Surrogate-model predictions

- hexagonal La₂O₃ [P3̄m1], diffusion of interstitial zirconium, +4 charge state: ML-estimated HSE06 hybrid DFT migration barrier 1.73 eV